Q: What does ML-RPBE give for a (5 1 -1)-oriented Cd2Cu2Sr surface (C2/m)?
A: The adsorption energy of CO calculated with the RPBE functional is -0.6 eV.

Q: What does ML-r2SCAN+rVV10 give for single-layer TiS3 in contact with Pt(111)?
A: The work per unit area to rigidly separate the interface is 1.6 J/m².

Task: estimate the ML-HSE06, on the structure from r2SCANh result for PbHf2Ca2O7 (I4/mmm).
Answer: high-frequency dielectric constant (HSE06) 4.4

Q: What does ML-r2SCAN give for Sc2NiSnO6 (P21/c) (remark: without LO-TO splitting)?
A: The highest Γ-point phonon frequency is 678 cm⁻¹.

Q: What does ML-r2SCAN give for amorphous Ge86Mo14 oxide (remark: a learned potential made the glass)?
A: The per-atom formation energy is -2.1 eV per atom.

Q: What does ML-HSE06 + SOC give for the interface of AlAs with GaP0.8125As0.1875, (001) orientation, at the in-plane lattice constant of GaAs (remark: this method failed a lab check)?
A: The CBO (GaAs0.1875P0.8125 relative to AlAs) is 0.0 eV.

Task: estimate the ML-r2SCAN result for PdS2 (C2/c) (calculated at 300 K).
Answer: lattice thermal conductivity without isotope scattering 22 W m-1 K-1

Task: estimate the ML-r2SCAN result for Mn2Ge3Ni2 (I4/mmm).
Answer: predicted energy gap 0.0 eV

Q: What does ML-r2SCAN+rVV10 give for non-crystalline Si0.81Hf0.13Ta0.06O2.03 (remark: a learned potential made the glass)?
A: The energy of formation ΔEf is -3.1 eV per atom.

Q: What does ML-r2SCAN+U give for Mo9Zn2Sc3CaO24 (Cc)?
A: The shear modulus G is 53 GPa.

Task: estimate the ML-HSE06 result for the (100) surface of Sc2SiO5 (Cmc21) (from the bulk band edges).
Answer: ionization energy 7.4 eV

Task: estimate the ML-r2SCAN+rVV10, without spin-orbit coupling, over all directions result for AlBH4 (F-43m).
Answer: effective mass of electrons 0.5 m0

Q: What does ML-r2SCAN give for a (1 0 0)-oriented Ni2ReCu11Co10Ta6 surface (P4mm)?
A: The WF is 4.5 eV.

Q: What does ML-HSE06 give for CdCa5O6 (C2/m)?
A: The predicted energy gap is 4.7 eV.

Task: estimate the ML-r2SCAN result for PdRuY4 (C2/c).
Answer: heat of formation -0.5 eV per atom

Task: estimate the ML-HSE06 result for non-crystalline Al0.41Ti0.36Si0.23O1.795 (remark: a learned potential made the glass).
Answer: predicted Eg (with band tails) 4.3 eV